Machine-learning estimates, not calculations

h-boron nitride [P63/mmc, no. 194], Cd at the B position paired with a N vacancy defect (Cd_B–Vac_N) / ML-estimated DFT-HSE06 (remark: shallow levels aren't counted) / E_CBM - E(0/-1): 1.26 eV